Surrogate-model predictions

Within ML-r2SCAN+rVV10, a BaPd(010) (Cmcm)/tantalum hemicarbide (10-10) (P-3m1) junction is found to have a work of separation of 1.98 J/m².

a diplatinum silicide (100) (I4/mmm)/YZn(100) (Pm-3m) junction was studied in ML-r2SCAN+rVV10, where its work of separation equals 3.74 J/m².

Fm-3m Ag(110) on I-42d CdSnP2(110) was studied in ML-r2SCAN+rVV10 (remark: this method failed a lab check: work of separation), where its work of separation equals 1.41 J/m².

Within ML-r2SCAN+rVV10, a Zr5Ge3(0001) (P63/mcm)/BaMg2As2(0001) (P-3m1) junction (remark: this method failed a lab check: work of separation) is found to have a work of separation of 2.28 J/m².

nickel(111)/lanthanum scandate (010) was studied in ML-r2SCAN+rVV10 (remark: this method failed a lab check: a work of adhesion's change between two substrates), where its work of separation equals 1.44 J/m².

Within ML-r2SCAN+rVV10, Cmcm V2B3(111) on Fm-3m LaP(100) (remark: this method failed a lab check: work of separation) is found to have a work of separation of 1.66 J/m².

Within ML-r2SCAN+rVV10, a dititanium nitride (110) (P42/mnm)/Zr5Te4(110) (I4/m) junction is found to have a work of separation of 2.14 J/m².

calcium(001)/lanthanum hexaboride (111) was studied in ML-r2SCAN+rVV10 (remark: this method has passed no lab check, and failed one on pairs that react), where its work of separation equals 1.43 J/m².

a BaMoO3(100) (Pm-3m)/CuAl(001) (C2/m) junction was studied in ML-r2SCAN+rVV10, where its work of separation equals 2.67 J/m².

Pm-3n Nb3Ge(100) on P2/c ScNbO4(110) was studied in ML-r2SCAN+rVV10 (remark: this method failed a lab check: work of separation), where its work of separation equals 2.38 J/m².

Within ML-r2SCAN+rVV10, a zinc telluride (110) (F-43m)/manganese(II) oxide (100) (Fm-3m) junction is found to have a work of separation of 0.42 J/m².

Within ML-r2SCAN+rVV10, a Zr5Al3C(0001) (P63/mcm)/lead fluoride (111) (Fm-3m) junction (remark: this method failed a lab check: work of separation) is found to have a work of separation of 1.69 J/m².

Within ML-r2SCAN+rVV10, a calcium dialuminate (110) (C2/c)/gallium arsenide (100) (F-43m) junction is found to have a work of separation of 1.16 J/m².

a palladium monotelluride (10-10) (P63/mmc)/copper tantalum selenide (110) (P-43m) junction was studied in ML-r2SCAN+rVV10 (remark: this method failed a lab check: work of separation), where its work of separation equals 0.65 J/m².

Within ML-r2SCAN+rVV10, a LaAsTe(001) (Pnma)/beryllium telluride (100) (F-43m) junction is found to have a work of separation of 0.93 J/m².

Within ML-r2SCAN+rVV10, a tungsten(110) (Im-3m)/Co2MnAl(100) (Fm-3m) junction is found to have a work of separation of 5.19 J/m².

Within ML-r2SCAN+rVV10, a strontium pyroniobate (010) (Cmc21)/lanthanum lutetium oxide (001) (Pnma) junction is found to have a work of separation of 1.38 J/m².

a copper disulfide (100) (Pa-3)/lanthanum oxychloride (001) (P4/nmm) junction was studied in ML-r2SCAN+rVV10 (remark: this method failed a lab check: work of separation), where its work of separation equals 0.53 J/m².

a magnesium bismuthate (110) (P42/mnm)/potassium hexachloroplatinate (110) (Fm-3m) junction was studied in ML-r2SCAN+rVV10, where its work of separation equals 0.42 J/m².

Within ML-r2SCAN+rVV10, a VTc(111) (Pm-3m)/SrPd2(111) (Fd-3m) junction is found to have a work of separation of 2.53 J/m².

Within ML-r2SCAN+rVV10, a molybdenum monocarbide (11-20) (P-6m2)/tantalum dioxide (101) (P42/mnm) junction is found to have a work of separation of 4.07 J/m².

Within ML-r2SCAN+rVV10, gold(111)/barium tungstate (101) (remark: this method failed a lab check: a work of adhesion's change between two substrates) is found to have a work of separation of 0.45 J/m².

Within ML-r2SCAN+rVV10, a rhenium(0001) (P63/mmc)/Ba3SnO(110) (Pm-3m) junction is found to have a work of separation of 1.28 J/m².

Within ML-r2SCAN+rVV10, a gallium arsenate (01-12) (P3121)/scandium aluminate (100) (Pnma) junction is found to have a work of separation of 1.83 J/m².

Within ML-r2SCAN+rVV10, Cmcm NiB(010) on P4/mcc NbTe4(100) is found to have a work of separation of 1.04 J/m².

an Y3TaO7(010) (C2221)/calcium peroxide (001) (I4/mmm) junction was studied in ML-r2SCAN+rVV10, where its work of separation equals 0.96 J/m².

Within ML-r2SCAN+rVV10, a PdHg(110) (P4/mmm)/ScPt3(111) (Pm-3m) junction is found to have a work of separation of 2.71 J/m².

titanium nitride (001)/lanthanum oxyorthosilicate (−101) was studied in ML-r2SCAN+rVV10 (remark: this method failed a lab check: a work of adhesion's change between two substrates), where its work of separation equals 1.05 J/m².

Within ML-r2SCAN+rVV10, a scandium monoselenide (100) (Fm-3m)/tungsten(111) (Im-3m) junction is found to have a work of separation of 2.63 J/m².

Pm-3m Ti3AlC(111) on Pm-3m HoHg(110) was studied in ML-r2SCAN+rVV10, where its work of separation equals 2.93 J/m².

a LaZn(100) (Pm-3m)/Hf3AlN(001) (Cmcm) junction was studied in ML-r2SCAN+rVV10, where its work of separation equals 2.74 J/m².

Within ML-r2SCAN+rVV10, a cobalt monoboride (210) (Pnma)/Bi2OS2(001) (P4/nmm) junction (remark: this method failed a lab check: work of separation) is found to have a work of separation of 1.21 J/m².